Machine-learning estimates, not calculations

Calculations on tetragonal MnGa(001) on a rhombohedral Sr2NI(0001) substrate with surrogate r²SCAN+rVV10 (remark: this method failed a lab check: work of separation) yield an ideal work of separation of 0.5 J/m2. With surrogate r²SCAN+rVV10, we obtain for cubic Mo3Ge(111) on a cubic DyH2(111) substrate an ideal work of separation of 2.7 J/m2. With surrogate r²SCAN+rVV10, we obtain for P63/mmc Na3Sb(0001) on R-3 La4Ti3O12(0001) an ideal work of separation of 1.4 J/m2. Calculations on cubic RuAl(100) on a cubic GeTe(111) substrate with surrogate r²SCAN+rVV10 (remark: this method failed a lab check: work of separation) yield an ideal work of separation of 4 J/m2.